Estimated by a model fitted to DFT

monoclinic ZrO₂ (P2₁/c), interstitial chromium diffusion, monoclinic, q = +2 by estimated r2SCAN -> migration barrier 2.62 eV
cubic SiC (F-43m), V_Si-mediated Co_Si diffusion, 3C, q = 0 by estimated r2SCAN -> migration barrier 4.23 eV
HfO2 (P21/c), Al migration by the interstitial mechanism, monoclinic, charge +1 by ML-predicted r2SCAN -> migration barrier 2.61 eV
cubic InP (F-43m), V_In-mediated Mn_In diffusion, zinc-blende, q = -4 by ML-estimated HSE06 -> migration barrier 1.76 eV